A fitted model's guesses for materials that may not exist (not simulated directly):

At the ML-r2SCAN meta-GGA level, the (110) surface of Sn4Co (I4/m) shows a surface energy of 0.44 J/m².